Estimates for ideal, clean interfaces

- Nb4N5(100) on top of phosphorus(010): estimated r2SCAN+rVV10 (remark: this method failed a lab check: work of separation) ideal work of separation 1.05 J/m^2